Rough figures, taken from calculations and perturbed at random

When the $\mathrm{Ca_{Hf}}$–$\mathrm{C_{O}}$ center in m-HfO$_{2}$ is calculated with approximate HSE06, the binding energy (positive if they attract) (C_O(+2) + Ca_Hf(-2) → C_O–Ca_Hf(0)) is 1.17 eV.

When Si on C's site next to interstitial N in 4H-SiC (space group P63mc) is calculated with approximate HSE06 (remark: Si_C–N_i(+3) can rearrange into a lower defect; Si_C–N_i can rearrange into a lower defect; N_i can rearrange into a lower defect), the binding energy (positive if they attract) (Si_C(+1) + N_i(+2) → Si_C–N_i(+3)) is 2.77 eV.

When the $\mathrm{H_{i}}$–$\mathrm{V_{O}}$ center in hexagonal La$_{2}$O$_{3}$ (space group P-3m1) is calculated with approximate HSE06 (remark: the atom fills the vacancy), the binding energy (positive if they attract) (between neutral defects) is 3.08 eV.

When the $\mathrm{N_{i}}$–$\mathrm{Zr_{Al}}$ center in w-AlN is calculated with approximate HSE06, the binding energy (positive if they attract) (Zr_Al(-1) + N_i(-1) → Zr_Al–N_i(-2)) is 2.99 eV.